A fitted model's guesses for materials that may not exist:

At the ML-r²SCAN+rVV10 level, a single Dy ↔ Y site swap in Dy2K3Te6Y [C2/m] (charge: 0) shows an E_f (close antisite pair) of -0.04 eV.
According to ML-DFT (r2SCAN), a single Al ↔ Co site swap in Al2Co5P [I4/mcm] (charge: 0) has an E_f (close antisite pair) of 0.97 eV.
At the ML-r²SCAN+rVV10 level, a single Mg ↔ Zn site swap in ordered Mg0.75Zn0.25S [P-43m] (charge: 0) shows an E_f (close antisite pair) of -0.07 eV.
According to ML-DFT (r2SCAN), a single Sr ↔ Na site swap in Cd15Na2Sr2 [R-3m] (charge: 0) has an E_f (close antisite pair) of 0.06 eV.
According to ML-DFT (r2SCAN), a single Sc ↔ Ba site swap in BaF7ScSr [C2/m] (charge: 0) has an E_f (close antisite pair) of 2.38 eV.
At the ML-DFT (r2SCAN) level, a single Ni ↔ Nb site swap in Nb3Ni [Pm-3n] (charge: 0) shows an E_f (close antisite pair) of 0.71 eV.
At the ML-DFT (r2SCAN) level, a single Ta ↔ V site swap in ScTaV [Cmcm] (charge: 0) shows an E_f (close antisite pair) of 0.11 eV.
At the ML-DFT (r2SCAN) level, a single Pd ↔ Si site swap in Pd2Si (palladium silicide) [Pnma] (charge: 0) shows an E_f (close antisite pair) of 2.66 eV.
At the ML-DFT (r2SCAN) level, a single Ag ↔ Sn site swap in Ag3Sn [Pmmn] (charge: 0) shows an E_f (close antisite pair) of 0.44 eV.
At the ML-r²SCAN+rVV10 level, La and Se on each other's sites in La2Ag9Bi3PbSe13 [P3m1] (charge: 0) shows an E_f (close antisite pair) of 3.80 eV.
At the ML-r²SCAN+rVV10 level, a single Sb ↔ Pd site swap in CaPd2Sb2 [C2/m] (charge: 0) shows an E_f (close antisite pair) of 1.73 eV.
At the ML-DFT (r2SCAN) level, a single Au ↔ Ba site swap in Au6BaBi2 [Immm] (charge: 0) shows an E_f (close antisite pair) of 1.92 eV.
At the ML-r²SCAN+rVV10 level, a single Bi ↔ Ba site swap in BaBi2O4 [C2/m] (charge: 0) shows an E_f (close antisite pair) of 1.21 eV.
At the ML-DFT (r2SCAN) level, Fe and Si on each other's sites in Ca3Fe3TaSi2O14 [P321] (charge: 0) shows an E_f (close antisite pair) of 1.28 eV.
According to ML-DFT (r2SCAN), a single Pd ↔ Ag site swap in AgPdY [Cmcm] (charge: 0) has an E_f (close antisite pair) of 0.41 eV.
At the ML-r²SCAN+rVV10 level, C and N on each other's sites in Na2CN2 [C2/m] (charge: 0) shows an E_f (close antisite pair) of 2.05 eV.